Machine-learning estimates, not calculations

When hafnium digermanide (010) [Cmcm] grown on bismuth metasilicate (110) [Cmc21] is calculated with ML-estimated r2SCAN+rVV10 (remark: this method failed a lab check: work of separation), the interfacial work of separation is 1.79 J/m².

We ran ML-estimated r2SCAN+rVV10 on Fdd2 Ag2O3(010) on Fm-3m HfO2(110) and found that its interfacial work of separation is 2.43 J/m².

We ran ML-estimated r2SCAN+rVV10 on lanthanum tristannide (100) [Pm-3m] grown on scandium tantalate (11-1) [P2/c] (remark: this method failed a lab check: work of separation) and found that its interfacial work of separation is 1.03 J/m².

When Cmcm Fe3Al2Si4(001) on Cmcm TiSi2(010) is calculated with ML-estimated r2SCAN+rVV10, the interfacial work of separation is 3.74 J/m².

When I4/mmm Na2HgO2(001) on R-3c NaNO3(10-11) is calculated with ML-estimated r2SCAN+rVV10, the interfacial work of separation is 0.29 J/m².

We ran ML-estimated r2SCAN+rVV10 on Cu3Sn(021) [Pmmn] grown on trinickel diselenide (10-11) [R32] and found that its interfacial work of separation is 1.18 J/m².

When calcium telluride (100) [Fm-3m] grown on Ca4Bi2O(001) [I4/mmm] is calculated with ML-estimated r2SCAN+rVV10, the interfacial work of separation is 0.94 J/m².

When Pnma TiSi(001) on P63/mcm Ti5Si3(0001) is calculated with ML-estimated r2SCAN+rVV10, the interfacial work of separation is 3.55 J/m².

We ran ML-estimated r2SCAN+rVV10 on nickel diantimonide (010) [Pnnm] grown on yttrium scandate (100) [Pnma] (remark: this method failed a lab check: work of separation) and found that its interfacial work of separation is 0.88 J/m².

When P6/mmm VB2(10-12) on P21/m Ir4Si5(001) is calculated with ML-estimated r2SCAN+rVV10, the interfacial work of separation is 4.03 J/m².

We ran ML-estimated r2SCAN+rVV10 on R-3c InBO3(10-14) on P4mm BaTiO3(100) and found that its interfacial work of separation is 1.15 J/m².

We ran ML-estimated r2SCAN+rVV10 on P63/mmc Co(10-10) on P4/mmm CoPt(001) and found that its interfacial work of separation is 4.41 J/m².

We ran ML-estimated r2SCAN+rVV10 on Pt2B(0001) [P63/mmc] grown on calcium carbonate (10-11) [R-3c] (remark: this method failed a lab check: work of separation) and found that its interfacial work of separation is 0.6 J/m².

We ran ML-estimated r2SCAN+rVV10 on V6Si5(110) [Ibam] grown on ditungsten boride (101) [I4/mcm] and found that its interfacial work of separation is 5.08 J/m².

When Cmcm YGe3(010) on F-43m InP(110) is calculated with ML-estimated r2SCAN+rVV10 (remark: this method failed a lab check: work of separation), the interfacial work of separation is 1.6 J/m².

We ran ML-estimated r2SCAN+rVV10 on tantalum diboride (0001) [P6/mmm] grown on hafnium dodecaboride (111) [Fm-3m] and found that its interfacial work of separation is 7.81 J/m².

We ran ML-estimated r2SCAN+rVV10 on yttrium disilicide (11-20) [P6/mmm] grown on titanium diselenide (0001) [P-3m1] and found that its interfacial work of separation is 0.67 J/m².

When V8N(110) [P42/mnm] grown on molybdenum ditelluride (0001) [P63/mmc] is calculated with ML-estimated r2SCAN+rVV10 (remark: this method failed a lab check: work of separation), the interfacial work of separation is 1.68 J/m².

We ran ML-estimated r2SCAN+rVV10 on yttrium nitride (100) [Fm-3m] grown on titanium dioxide (112) [I41/amd] and found that its interfacial work of separation is 0.82 J/m².

We ran ML-estimated r2SCAN+rVV10 on LaMg(110) [Pm-3m] grown on yttrium dititanate (110) [Fd-3m] (remark: this method failed a lab check: work of separation) and found that its interfacial work of separation is 1.48 J/m².

When tin(110) [I41/amd] grown on boron arsenide (110) [F-43m] is calculated with ML-estimated r2SCAN+rVV10 (remark: this method failed a lab check: work of separation), the interfacial work of separation is 1.18 J/m².

We ran ML-estimated r2SCAN+rVV10 on diyttrium carbide (0001) [R-3m] grown on tantalum monoboride (001) [Cmcm] and found that its interfacial work of separation is 2.68 J/m².

When indium phosphate (001) [Cmcm] grown on bismuth metasilicate (110) [Cmc21] is calculated with ML-estimated r2SCAN+rVV10, the interfacial work of separation is 1.42 J/m².

When VRh3(110) [Pm-3m] grown on Sb2Te2Se(0001) [R-3m] is calculated with ML-estimated r2SCAN+rVV10 (remark: this method failed a lab check: work of separation), the interfacial work of separation is 1.91 J/m².